Rh₃ZnSn₂ intermetallic (space group No. 2); ML-DFT (r2SCAN); states at the Fermi level 0.305 per eV per atom
Hg₂FeGa₃ intermetallic (space group No. 194); ML-DFT (r2SCAN); states at the Fermi level 0.380 per eV per atom
Sc8CdBi8 (space group I-43d); ML-r²SCAN+rVV10; states at the Fermi level 0.246 per eV per atom
Mn4Ni15Si (space group P4/mmm); ML-DFT (r2SCAN); states at the Fermi level 0.502 per eV per atom
yttrium palladium antimonide YPdSb (space group No. 194); ML-r²SCAN+rVV10; states at the Fermi level 0.240 per eV per atom
Au5PtAl6 (space group Cmmm); ML-DFT (r2SCAN); states at the Fermi level 0.242 per eV per atom
yttrium copper sulfide Y₅Cu₂S (space group No. 140); ML-DFT (r2SCAN); states at the Fermi level 0.75 per eV per atom
magnesium tungsten iridium boride Mg₂WIr₅B₂ (space group No. 127); ML-DFT (r2SCAN); states at the Fermi level 0.191 per eV per atom
ScCoCuPd₂ intermetallic (space group No. 119); ML-DFT (r2SCAN); states at the Fermi level 0.366 per eV per atom
Sc₆SnGe₂Se₃ (space group No. 12); ML-r²SCAN+rVV10; states at the Fermi level 0.194 per eV per atom
GdGaAg intermetallic (space group No. 127); ML-DFT (r2SCAN); states at the Fermi level 0.469 per eV per atom
Ti₄MnIn₂Ga intermetallic (space group No. 123); ML-DFT (r2SCAN); states at the Fermi level 0.683 per eV per atom